Estimated by a model fitted to DFT

{"compound": "CoGa(110) covered by TaO2(100)", "method": "estimated r²SCAN+rVV10", "work of separation [J/m²]": 1.24}